These calculated values have been blurred a little, so none is exact

[approximate HSE06] HfO₂ (hafnium oxide) (space group P2₁/c), O-vacancy-assisted migration of O-site C, monoclinic, net charge 0: migration barrier (along [0 1 0]) = 3.09 eV